Estimated by a model fitted to DFT

| Formula | Space group | Case | Method | Migration barrier [eV] |
|---|---|---|---|---|
| Al2O3 | - | interstitial Ru atoms [+3], corundum | ML-r2SCAN | 4.21 |
| CdTe | F-43m | interstitial Ru diffusion, zinc-blende, charge +1 | ML-estimated HSE06 | 0.68 |